{"formula": "Be4O9V2", "sg": "P21/c", "case": "Be vacancy defect", "xc": "ML-r2SCAN with HSE06 band edges", "remark": "further charges may be stable", "(0/−1) charge transition level above the VBM [eV]": 1.66}
{"formula": "In7AlSb8", "sg": "F-43m", "case": "interstitial Sb", "xc": "ML-hybrid DFT (HSE06)", "remark": "further charges may be stable", "(+1/0) charge transition level above the VBM [eV]": 0.36}
{"formula": "BaZn3V2O8(OH)2", "sg": "R-3m", "case": "Zn and H on each other's sites, charge: 0", "xc": "ML-DFT (r2SCAN)", "energy required to interchange two atoms on nearby lattice sites [eV]": 1.39}
{"formula": "NaBr (100) (Fm-3m)/Sr3SiO5 (110) (P4/ncc) interface", "xc": "ML-r2SCAN+rVV10 with HSE06 band edges", "valence band offset ΔEv (positive if lower in Sr3SiO5) [eV]": -1.42}